Within ML-r2SCAN+rVV10 shifted to the HSE06 gap, Cs2WO(O2)F4 (Cmc21, #36) is found to have a 589 nm refractive index of 1.7.

Within ML-r2SCAN+rVV10 shifted to the HSE06 gap, Y7OsO12 (R-3) is found to have a 589 nm refractive index of 2.1.

K2Sc2O(OH)6 (Aea2, #41) was studied in ML-r2SCAN shifted to the HSE06 gap, where its 589 nm refractive index equals 1.7.

Within ML-r2SCAN shifted to the HSE06 gap, ZnCr6Sn2O12 (P213, #198) is found to have a 589 nm refractive index of 2.5.

BiZnF5 (C2/c, #15) was studied in ML-r2SCAN+U shifted to the HSE06 gap, where its 589 nm refractive index equals 1.6.

Within ML-r2SCAN+rVV10 shifted to the HSE06 gap, Rb4Ac3Y3Ag2I20 (P-3, #147) is found to have a 589 nm refractive index of 2.1.

In32O47Se (C2, #5) was studied in ML-r2SCAN shifted to the HSE06 gap with spin–orbit coupling, where its 589 nm refractive index equals 2.1.

Cu2SrF6 (Pnnm, #58) was studied in ML-r2SCAN shifted to the HSE06 gap, where its 589 nm refractive index equals 1.5.

Within ML-r2SCAN shifted to the HSE06 gap, Mg2PdH4 (C2/c, #15) is found to have a 589 nm refractive index of 2.8.

Within ML-r2SCAN shifted to the HSE06 gap, K2EuHf4O10F (P21/m) is found to have a 589 nm refractive index of 1.8.

Ga2Te3 (Imm2, #44) was studied in ML-r2SCAN+rVV10 shifted to the HSE06 gap, where its 589 nm refractive index equals 3.6.

MgMo3F20 (P-3, #147) was studied in ML-r2SCAN+U+rVV10 shifted to the HSE06 gap, where its 589 nm refractive index equals 1.7.